Approximate values from a learned model for materials that may not exist

Calculations on cubic Ca₃BiN (110) on a TiSi₂ (111) [Fddd] substrate, coincidence cell 2 with ML-r2SCAN+rVV10 (remark: this method failed a lab check) yield a work of separation of 1.1 J/m².